Surrogate-model predictions

estimated r²SCAN+rVV10 predicts that a Fm-3m AgCl(100)/Im-3 IrAs3(100) stack has a work of separation of 0.7 J/m².
estimated r²SCAN+rVV10 gives P-62m Yb3Si5(10-11) on F-43m ZnTe(110) (remark: this method failed a lab check: work of separation) a work of separation of 1 J/m².
estimated r²SCAN+rVV10 gives Fm-3m NaI(100) on Amm2 BaTiO3(100) a work of separation of 0.4 J/m².
estimated r²SCAN+rVV10 predicts that Pb(111) on scheelite-structured CaWO4(001) (remark: this method failed a lab check: a work of adhesion's change between two substrates) has a work of separation of 0.3 J/m².
estimated r²SCAN+rVV10 predicts that Pm-3m AuZn(100) on P63/mmc BN(0001) (remark: this method failed a lab check: work of separation) has a work of separation of 0.5 J/m².
estimated r²SCAN+rVV10 gives a P42/mnm SnO2(100)/P2/c ZnWO4(010) stack a work of separation of 0.7 J/m².
estimated r²SCAN+rVV10 gives Cmcm CaTi2O4(001) on I4/mmm TaNi2(112) a work of separation of 2.1 J/m².
estimated r²SCAN+rVV10 gives an I4/mmm TiAl3(101)/Fd-3m HfMo2(111) stack a work of separation of 4.6 J/m².
estimated r²SCAN+rVV10 predicts that a Fm-3m Ag(100)/I4/mmm MoSi2(001) stack has a work of separation of 2.2 J/m².
estimated r²SCAN+rVV10 predicts that a P-6m2 WN(10-10)/Pnnm FeAs2(101) stack (remark: this method failed a lab check: work of separation) has a work of separation of 1.7 J/m².
estimated r²SCAN+rVV10 gives a Fm-3m Ir(111)/Fm-3m Pd(100) stack a work of separation of 4.3 J/m².
estimated r²SCAN+rVV10 gives a P42/mnm MgTa2O6(100)/R-3m AgInO2(01-12) stack a work of separation of 0.8 J/m².